Values estimated by a neural network (not first-principles results)

Task: estimate the ML-r²SCAN result for CuLuS$_{2}$ in P2/m.
Answer: hydrostatic bulk modulus 77 GPa